formula; space group; system; functional; remark; result
Ca2Sb2O7; Cmc21, orthorhombic; -; ML-HSE06; -; estimated band gap 3.71 eV
Cr in the W matrix (T = 600 K); -; -; ML-r²SCAN; -; free energy of segregation to grain boundaries -0.62 eV
Mo2AuS2 (molybdenum gold sulfide); P21/m, monoclinic; neutral vacancy on the Au sublattice (VAu), Au-rich growth conditions; ML-r²SCAN; -; formation energy 0.67 eV
CuAlGeS4; I-4, tetragonal; S-site O (OS); ML-r2SCAN with HSE06 band edges; further charges may be stable; transition level above valence band (0/-1) 2.54 eV